According to ML-r2SCAN meta-GGA, LaCd$_{3}$ (space group R$\bar{3}$m) has a Drude plasma frequency of 3.60 eV. At the ML-r2SCAN meta-GGA level, LaYSnTe$_{7}$ (space group Amm2) shows a Drude plasma frequency of 5.22 eV. At the ML-r2SCAN meta-GGA level, NdSr$_{2}$ (space group P6/mmm) shows a Drude plasma frequency of 1.95 eV. At the ML-r2SCAN meta-GGA level, HfVPt (space group Imma) shows a Drude plasma frequency of 3.00 eV. At the ML-r2SCAN meta-GGA level, La$_{2}$AlGa$_{2}$ (space group P6$_{3}$/mmc) shows a ħω_p (r²SCAN) of 2.75 eV. According to ML-r2SCAN meta-GGA, ordered Ba$_{0.5}$Ca$_{0.5}$Cd$_{2}$ (space group P6/mmm) has a Drude plasma frequency of 4.24 eV. At the ML-r2SCAN meta-GGA level, Zr$_{2}$W$_{3}$Re (space group P6$_{3}$/mmc) shows a Drude plasma frequency of 3.98 eV. According to ML-r2SCAN meta-GGA, BaAg2In10 (space group Fmmm) has a Drude plasma frequency of 5.20 eV. At the ML-r2SCAN+rVV10 level, TaVTe$_{2}$WS$_{4}$ (space group R3m) shows a Drude plasma frequency of 1.20 eV. At the ML-r2SCAN meta-GGA level, Ba$_{3}$RhAg (space group P2$_{1}$/m) shows a Drude plasma frequency of 1.83 eV. At the ML-r2SCAN meta-GGA level, Pd$_{7}$P$_{3}$ (space group P6$_{3}$mc) shows a Drude plasma frequency of 2.70 eV. According to ML-r2SCAN meta-GGA, Ag$_{2}$(AsF$_{6}$)F$_{2}$ (space group P$\bar{3}$m1) has a Drude plasma frequency of 1.98 eV.